# Approximate values from a learned model for real and hypothetical materials

Q: What does ML-G0W0 with spin-orbit coupling give for Ag₂Cs₂S₄Si (space group Fddd, #70)?
A: The estimated energy band gap is 4.1 eV.

Q: What does ML-r2SCAN+rVV10 with HSE06 band edges give for ML SnSe₂ on a Sc (0001) electrode (remark: this method failed a lab check)?
A: The n-type Schottky barrier is 0.4 eV.

Task: estimate the ML-r2SCAN meta-GGA result for FeRhV₆ (space group C2/m, #12).
Answer: free-carrier plasma frequency 3.8 eV

Task: estimate the ML model of a learned potential result for a-Ca-Si-Ti-O-N (cation ratio Ca:Si:Ti = 57:38:5, N/(N+O) = 0.17).
Answer: ρ 3.2 g cm⁻³

Q: What does ML-r2SCAN meta-GGA give for GaO₄Ta (110) (space group Pna2₁, #33)?
A: The specific surface energy is 1.2 J/m^2.

Q: What does ML-DFT (PBEsol) give for Hf3N2 (space group P63mc)?
A: The G-modulus is 128 GPa.

Task: estimate the ML-r2SCAN meta-GGA result for a-W₀.₇₄Sn₀.₁₅Hf₀.₁₁Ox (remark: a learned potential made the glass).
Answer: static dielectric constant ε0 11

Task: estimate the ML-r2SCAN meta-GGA result for the (010) surface of Sr2NiWS6 (space group Pca21).
Answer: specific surface energy 0.4 J/m^2

Q: What does ML-r2SCAN meta-GGA give for KO₄SeTl (space group Cmcm, #63)?
A: The mh* is 1.7 m₀.

Q: What does ML-r2SCAN meta-GGA give for Au₈Pd₂Zn (space group Immm, #71)?
A: The free-carrier plasma frequency is 6.3 eV.

Q: What does ML-r2SCAN, without spin-orbit coupling, over all directions give for Au₂BiGa₂LaO₁₀Zn (space group Cmc2₁, #36)?
A: The electron band mass is 1.2 m₀.

Task: estimate the ML-r2SCAN meta-GGA result for YNi2As2 (space group P4/nmm).
Answer: electrical resistivity at 300 K 35 uOhm cm

Q: What does ML-r2SCAN+U give for Cu₂NiO₂₄P₆V₃ (space group P1, #1)?
A: The mh* is 17 m₀.

Task: estimate the ML-r2SCAN+rVV10 with HSE06 band edges result for ML HfSe₂ on an IrTe₂ electrode (remark: this method failed a lab check).
Answer: n-type Schottky barrier 0.3 eV

Task: estimate the ML-r2SCAN+rVV10 result for ML BiOBr on a Sn (101) electrode.
Answer: rigid work of separation 0.3 J/m^2

Task: estimate the ML-r2SCAN+rVV10 result for AlCl₃ (aluminium trichloride) (space group Fddd, #70).
Answer: electron band mass 0.8 m₀

Task: estimate the ML-r2SCAN meta-GGA result for Co₄Ni₂₂Pt₄ScZr₃ (112) (space group P-4m2, #115).
Answer: specific surface energy 2.3 J/m^2

Task: estimate the ML-r2SCAN meta-GGA result for AlNbO₄ (aluminum orthoniobate) (space group C2/m, #12).
Answer: static dielectric constant κ 13

Task: estimate the ML-r2SCAN meta-GGA result for AgMg₂Rb (101) (space group P-4m2, #115).
Answer: WF 2.4 eV

Q: What does ML-r2SCAN meta-GGA give for Rh₅Sc (10-11) (space group P6/mmm, #191)?
A: The WF is 4.5 eV.

Q: What does ML-r2SCAN+rVV10 give for AlSi₄TaZr₂ (100) (space group Cmmm, #65)?
A: The WF is 4.3 eV.

Task: estimate the ML model of the study of adsorption in HSE06+D4 (starting from r2SCAN's structures) result for the (111) surface of Co6SiB2 (space group Immm).
Answer: ΔE_ads of N (HSE06-D4) -0.8 eV

Q: What does ML-r2SCAN with HSE06's shift give for amorphous titanium hafnium oxide (Hf/(Ti+Hf) = 0.3) (remark: a learned potential made the glass; this method failed a lab check)?
A: The estimated Eg (Tauc) is 4.1 eV.

Task: estimate the ML-r2SCAN meta-GGA result for Mn₃Pd (space group P6₃/mmc, #194).
Answer: formation energy per atom -0.2 eV/atom